These notes report only estimates from a machine-learned model of what the named methods would give, not calculations or measurements. Some random noise has been added.

The ML-estimated r²SCAN value of the best-site segregation energy (interface minus semiconductor interior) for interstitial chromium at the Ge(110) face beneath a layer of ScSi (remark: an idealized interface) is -2.5 eV.
With ML-estimated r²SCAN, the bulk-to-interface transfer energy (dopant energy at the best interface site minus that in the semiconductor) for an interface between a-ZrO1.71N0.19 and SiGe3(001) containing one iron atom in an interstitial position (remark: an idealized interface; a learned potential made the glass) is -0.7 eV.
The dopant segregation energy (positive if the dopant prefers the semiconductor interior to every interface site) obtained with ML-estimated r²SCAN for antimony on a host lattice site at the buried interface of a-Hf0.5Zr0.5O1.45N0.36-covered Si(100) (remark: an idealized interface; a learned potential made the glass) is about -0.5 eV.
Property: interfacial dopant segregation energy; system: LaPt5 on Ge(111) with a single bismuth atom replacing Ge at the interface (remark: an idealized interface); ML-estimated r²SCAN value: about -1.52 eV.
For reference, the ML-estimated r²SCAN interface segregation energy (lowest-energy interface site minus semiconductor bulk site) for selenium on a host lattice site at the interface between Mo3Si and Si(110) (remark: an idealized interface) is -2.0 eV.
According to ML-estimated r²SCAN, the dopant segregation energy (positive if the dopant prefers the semiconductor interior to every interface site) for a single aluminum atom replacing Si placed at the Zr5Ge3-on-Si(110) interface (remark: an idealized interface) equals about -0.92 eV.
For the interfacial segregation energy (energy at the preferred interface site, taking the semiconductor interior as zero) for nitrogen at an interstitial site at the Si(100) face beneath a layer of Y2In (remark: an idealized interface), the ML-estimated r²SCAN value is -3.07 eV.
For ScCu on Si(100) with a single nickel interstitial at the interface (remark: an idealized interface), we find the ML-estimated r²SCAN interface segregation energy to be -1.5 eV.
The ML-estimated r²SCAN value of the interface segregation energy (referenced to the dopant inside the semiconductor, negative if the best interface site attracts it) for one platinum atom in an interstitial position at the buried interface of Re (hcp)-covered Ge(110) (remark: an idealized interface) is -2.4 eV.
Q: What is the ML-estimated r²SCAN interfacial dopant segregation energy for VIr3 (relaxed from COD 1538096) on Si(111) with an interstitial tantalum atom at the interface (remark: an idealized interface)? A: -2.30 eV.
ML-estimated r²SCAN | the selenium-on-Ge substitution at the junction of ZrPt3 and Ge(110) (remark: an idealized interface) | energy of segregation (dopant at the optimal interface site minus dopant in the semiconductor) | -2.30 eV
For the segregation energy (energy change on moving the dopant from inside the semiconductor to its most stable interface site) of one magnesium atom in place of a host Ge atom at the interface between Ta5Si3 and Ge(100) (remark: an idealized interface), ML-estimated r²SCAN yields about -2.6 eV.
In the case of phosphorus at a site normally held by Ge at an interface site in the YIn/Ge(110) stack (remark: an idealized interface), the solute segregation energy (energy with the dopant at its preferred interface site less that with it in the semiconductor) from ML-estimated r²SCAN is -1.1 eV.
